Machine-learning estimates, not calculations

formula; symmetry; case; method; remark; result
wurtzite AlN; P63mc; nearest-neighbor pair of W replacing an Al atom and a Si atom occupying an Al site; ML-estimated HSE06; shallow levels aren't counted; E(+1/0) − E_VBM 4.32 eV
zinc-blende GaAs; F-43m; Fe_Ga-Si_As complex; ML-HSE06; shallow levels aren't counted; (0/-1) level measured from the valence band maximum 0.2 eV
bixbyite In2O3; -; Na replacing an In atom paired with P substituting for O; ML-predicted HSE06; shallow levels aren't counted; ε(+4/+3) referenced to the valence band edge 1.37 eV
4H-SiC; -; Au on the C sublattice next to one K atom in place of a host Si atom; ML-estimated HSE06; shallow levels aren't counted; +1/0 thermodynamic level (from VBM) 0.78 eV
monoclinic HfO2; -; Sn on the Hf sublattice and B at a site normally held by Hf side by side; ML-HSE06; shallow levels aren't counted; E(-1/-3) − E_VBM 4.4 eV
bixbyite Sc2O3; -; nearest-neighbour pair of Mo substituting for Sc and I at a site normally held by O; ML-estimated HSE06; shallow levels aren't counted; transition level for -1/-2 relative to the VBM 5.16 eV
romarchite (SnO); -; Cd on Sn's site next to Sc on Sn's site; ML-predicted HSE06; shallow levels aren't counted; transition level for +1/-1 relative to the VBM 0.2 eV
HfZrO4; Pc; nearest-neighbour pair of the Sb_Zr substitutional defect and Ga substituting for Hf, an ordered alloy; estimated HSE06; shallow levels aren't counted; thermodynamic +1/0 level above the valence band 0.67 eV
wurtzite ZnO; -; Mn interstitial next to one In atom in place of a host Zn atom; ML-HSE06; shallow levels aren't counted; transition level above valence band (+3/+2) 1.02 eV
monoclinic ZrO2; P21/c; Ba_Zr-S_O complex; ML-estimated HSE06; shallow levels aren't counted; E(0/-2) − E_VBM 2.55 eV
rhombohedral LaAlO3; -; Mg_Al substitutional defect and W at a site normally held by La side by side; ML-predicted HSE06; shallow levels aren't counted; energy of the -1/-2 transition above the valence band top 4.94 eV
silicon; -; one Pt atom in place of a host Si atom paired with interstitial Cu at nearest-neighbour distance; surrogate HSE06; shallow levels aren't counted; E(+1/0) − E_VBM 0.47 eV
InGaZnO4; P2/m; Ta_Zn-V_In complex, an ordered alloy; ML-HSE06; shallow levels aren't counted; ε(+2/+1) above the valence band maximum 0.3 eV
h-BN; P63/mmc; nearest-neighbor pair of In on the B site and substitutional Ca on the B sublattice; ML-predicted HSE06; shallow levels aren't counted; transition level above valence band (+2/+1) 0.06 eV
rock-salt MgO; -; O on Mg's site next to Sc on Mg's site; estimated HSE06; shallow levels aren't counted; +1/0 level relative to the VBM 4.01 eV
germanium; -; Ge at an interstitial site with the Li_i defect as its nearest neighbour; ML-HSE06; shallow levels aren't counted; (+3/+1) level measured from the valence band maximum 0.05 eV